Estimated by a model fitted to DFT

Task: estimate the ML-estimated HSE result for Nb on Hf's site next to interstitial H in HfO2 (Pca21).
Answer: binding energy for $\mathrm{Nb_{Hf}}$ (q = -4) + $\mathrm{H_{i}}$ (q = -1) -> ($\mathrm{Nb_{Hf}}$–$\mathrm{H_{i}}$) (q = -5) (> 0 is attractive) 0.02 eV

Task: estimate the ML-estimated HSE result for a substitutional B impurity at the C site adjacent to a substitutional Sn impurity at the C site in 4H-SiC.
Answer: binding energy for $\mathrm{B_{C}}$ (q = -1) + $\mathrm{Sn_{C}}$ (q = +1) -> ($\mathrm{B_{C}}$–$\mathrm{Sn_{C}}$) (q = 0) (> 0 is attractive) 1.04 eV